Surrogate-model predictions (not simulated directly).

1. junction between β-Al1.5Ga0.5O3 and β-Al1.25In0.25Ga0.5O3, coherently strained to (−201)-oriented β-Al2O3: an ML model of a dielectric-dependent hybrid with spin–orbit coupling (remark: this method failed a lab check) CBO (β-Al1.25In0.25Ga0.5O3 relative to β-Al1.5Ga0.5O3) -0.58 eV
2. junction between β-Al0.75Ga1.25O3 and β-Al0.75In0.25GaO3, coherently strained to (001)-oriented β-Sc2O3: an ML model of a dielectric-dependent hybrid with spin–orbit coupling (remark: this method failed a lab check) CBO (β-Al0.75In0.25GaO3 relative to β-Al0.75Ga1.25O3) -0.17 eV
3. junction between SrTiO3 and AgTaO3, coherently strained to (001)-oriented LaAl0.5Ga0.5O3: an ML model of a dielectric-dependent hybrid with spin–orbit coupling (remark: this method failed a lab check) CBO (AgTaO3 relative to SrTiO3) 0.11 eV
4. junction between La0.5Y0.5ScO3 and CaSnO3, coherently strained to (001)-oriented LaAl0.5In0.5O3: an ML model of a dielectric-dependent hybrid with spin–orbit coupling (remark: this method failed a lab check) CBO (CaSnO3 relative to La0.5Y0.5ScO3) -2.29 eV
5. BaSnO3/Ba0.5Pb0.5Zr0.75Ge0.25O3 on BaSn0.5Ge0.5O3(001): an ML model of a dielectric-dependent hybrid with spin–orbit coupling (remark: this method failed a lab check) CBO (Ba0.5Pb0.5Zr0.75Ge0.25O3 relative to BaSnO3) 2.03 eV
6. junction between β-Al1.25In0.5Ga0.25O3 and β-Al1.5Ga0.5O3, coherently strained to (010)-oriented β-Al0.75Ga1.25O3: an ML model of a dielectric-dependent hybrid with spin–orbit coupling (remark: this method failed a lab check) CBO (β-Al1.5Ga0.5O3 relative to β-Al1.25In0.5Ga0.25O3) 1.22 eV
7. junction between β-Al1.25In0.25Ga0.5O3 and β-Al1.5Ga0.5O3, coherently strained to (−201)-oriented β-In0.25Ga1.75O3: an ML model of a dielectric-dependent hybrid with spin–orbit coupling (remark: this method failed a lab check) CBO (β-Al1.5Ga0.5O3 relative to β-Al1.25In0.25Ga0.5O3) 0.37 eV
8. junction between β-In0.5Ga1.5O3 and β-Al0.5Ga1.5O3, coherently strained to (001)-oriented β-Al0.75In0.25GaO3: an ML model of a dielectric-dependent hybrid with spin–orbit coupling (remark: this method failed a lab check) CBO (β-Al0.5Ga1.5O3 relative to β-In0.5Ga1.5O3) 0.71 eV
9. β-Ga2O3/β-Al0.75In0.5Ga0.75O3 on β-Al1.5Ga0.5O3(010): an ML model of a dielectric-dependent hybrid with spin–orbit coupling (remark: this method failed a lab check) CBO (β-Al0.75In0.5Ga0.75O3 relative to β-Ga2O3) -0.15 eV
10. La0.5Bi0.5Al0.25Sc0.75O3/BiAlO3 on SrTiO3(001): an ML model of a dielectric-dependent hybrid with spin–orbit coupling (remark: this method failed a lab check) CBO (BiAlO3 relative to La0.5Bi0.5Al0.25Sc0.75O3) -1.10 eV
11. junction between Ca0.5Pb0.5SnO3 and LaScO3, coherently strained to (001)-oriented LaScO3: an ML model of a dielectric-dependent hybrid with spin–orbit coupling (remark: this method failed a lab check) CBO (LaScO3 relative to Ca0.5Pb0.5SnO3) 2.20 eV
12. K0.5Na0.5NbO3/SrTiO3 on LaGa0.25In0.75O3(001): an ML model of a dielectric-dependent hybrid with spin–orbit coupling (remark: this method failed a lab check) CBO (SrTiO3 relative to K0.5Na0.5NbO3) 0.50 eV
13. junction between CaSnO3 and PbHf0.25Sn0.75O3, coherently strained to (001)-oriented SrSnO3: an ML model of a dielectric-dependent hybrid with spin–orbit coupling (remark: this method failed a lab check) CBO (PbHf0.25Sn0.75O3 relative to CaSnO3) 0.15 eV
14. junction between β-AlIn0.5Ga0.5O3 and β-Al1.5Ga0.5O3, coherently strained to (010)-oriented β-Al0.5Ga1.5O3: an ML model of a dielectric-dependent hybrid with spin–orbit coupling (remark: this method failed a lab check) CBO (β-Al1.5Ga0.5O3 relative to β-AlIn0.5Ga0.5O3) 1.56 eV
15. junction between β-Al1.25In0.25Ga0.5O3 and β-Al1.5Ga0.5O3, coherently strained to (−201)-oriented β-Ga2O3: an ML model of a dielectric-dependent hybrid with spin–orbit coupling (remark: this method failed a lab check) CBO (β-Al1.5Ga0.5O3 relative to β-Al1.25In0.25Ga0.5O3) 0.41 eV
16. YScO3/K0.5Na0.5TaO3 on PbTiO3(001): an ML model of a dielectric-dependent hybrid with spin–orbit coupling (remark: this method failed a lab check) CBO (K0.5Na0.5TaO3 relative to YScO3) -2.91 eV